Learned estimates of DFT results for real and hypothetical materials.

compound, symmetry, system, functional, specific surface energy [J/m²]
silicon ditelluride (SiTe2), #43, (110) face, ML-r2SCAN+rVV10, 0.37